Surrogate-model predictions

SiC (P6_3mc, hexagonal), Si-vacancy-assisted migration of Si-site Mo, 4H, net charge 0 by ML-r2SCAN meta-GGA -> migration barrier 5.25 eV